Output of a DFT surrogate (not first-principles results)

Calculations on the AlGaAs (Al content 56.25%)–Al0.375Ga0.625As0.75Sb0.25 heterointerface, coherently strained to (110)-oriented InP with ML-HSE06 with spin–orbit coupling (remark: this method failed a lab check) yield an electron barrier from the first layer into the second of -0.05 eV. Calculations on Mg2Zn2Sb2Te (P63/mmc) with ML-DFT-r2SCAN yield an electron effective mass of 0.227 m_e. Calculations on H_i in Bi6 Cr2 O21 W3 (P6_3/m) (in the growth that favours it most) with ML-r2SCAN with HSE06 band edges (remark: further charges may be stable) yield a formation energy with Fermi level in mid gap of 0.31 eV. Calculations on C12H14Cl2N2Zn (C2/c) with ML-r2SCAN+rVV10 yield an electron effective mass of 6.0 m_e.